Estimates, from a fitted model

Table. ML-estimated band gap [eV].
CoZn0.5Mn6.5O12, 1.80
germanium(II) oxide, 1.97
InGeSe4Au, 1.42
CuTiNaRb2F9, 3.45
PtSeS, 0.85
Ta7Ba3O19, 3.63
Gd0.92La0.08H3O3, 5.64
Ga1.61Fe0.39O3, 2.91
AlMgSbTe, 2.18
TaI0.06N0.94O, 2.33
Nd2Zr3K2O10, 4.90
In0.85Ga0.15P, 1.56
InAg(MoO4)2, 2.76
BaCu0.06Ag0.94As, 0.70
MgFe0.08Cr1.92O4, 2.91
AgZrKO3, 3.43
ZnCaSeO, 3.46
YBiSe2O, 0.75
NaNd(PSe3)2 (P21/c), 1.99
HfPS3, 2.09
BiRb2KCl6, 3.28
Mg0.96Ca0.04Cr2O4, 3.03
Nb0.99Ru0.01SbO4, 2.67
K2VLiS4, 2.19